Surrogate-model predictions

We ran ML-estimated r²SCAN+rVV10 on Fm-3m CaF2(111) on C2/c BiVO4(11-1) and found that its work of separation is 0.45 J/m².
We ran ML-estimated r²SCAN+rVV10 on pyrite-type PdSb2(110)/cubic ZrO2(110) (remark: this method failed a lab check: work of separation) and found that its work of separation is 0.97 J/m².
When tetragonal Mo2B(001)/tetragonal PbClF(001) is calculated with ML-estimated r²SCAN+rVV10 (remark: this method failed a lab check: work of separation), the work of separation is 1.13 J/m².
We ran ML-estimated r²SCAN+rVV10 on P212121 BeO2H2(001) on Pm-3m CsHgF3(100) and found that its work of separation is 1.35 J/m².
When hexagonal AuSn(0001)/tetragonal SmSF(001) is calculated with ML-estimated r²SCAN+rVV10 (remark: this method failed a lab check: work of separation), the work of separation is 0.86 J/m².
When cubic Fe(100)/trigonal MgI2(01-11) is calculated with ML-estimated r²SCAN+rVV10 (remark: this method failed a lab check: work of separation), the work of separation is 0.84 J/m².
When hexagonal Zr(0001)/hexagonal CdS(0001)A is calculated with ML-estimated r²SCAN+rVV10 (remark: this method failed a lab check: work of separation), the work of separation is 2.77 J/m².
We ran ML-estimated r²SCAN+rVV10 on I4/mmm Gd2BiO2(001) on Fm-3m BaF2(111) (remark: this method failed a lab check: work of separation) and found that its work of separation is 1 J/m².
We ran ML-estimated r²SCAN+rVV10 on tetragonal CuAu(110)/cubic BP(110) (remark: this method failed a lab check: work of separation) and found that its work of separation is 2.14 J/m².
We ran ML-estimated r²SCAN+rVV10 on Pb(111)/NbC(110) (rock salt type) (remark: this method has passed no lab check, and failed one on pairs that react) and found that its work of separation is 1.96 J/m².
We ran ML-estimated r²SCAN+rVV10 on MAX-phase V2GaC(0001)/trigonal V6C5(0001) and found that its work of separation is 6.83 J/m².
When Pd(001)/TiSi(110) (FeB type) is calculated with ML-estimated r²SCAN+rVV10 (remark: this method has passed no lab check, and failed one on pairs that react), the work of separation is 4.12 J/m².
When hexagonal Be(0001)/antifluorite K2S(111) is calculated with ML-estimated r²SCAN+rVV10 (remark: this method failed a lab check: work of separation), the work of separation is 0.42 J/m².
We ran ML-estimated r²SCAN+rVV10 on Pt3Sn(111)/ZrN(110) (rock salt type) (remark: this method has passed no lab check, and failed one on pairs that react) and found that its work of separation is 3.38 J/m².
When P-6m2 NbN(10-11) on Fd-3m HfW2(100) is calculated with ML-estimated r²SCAN+rVV10, the work of separation is 4.39 J/m².
When cubic TmMg(100)/cubic SiGe(110) is calculated with ML-estimated r²SCAN+rVV10 (remark: this method failed a lab check: work of separation), the work of separation is 3.15 J/m².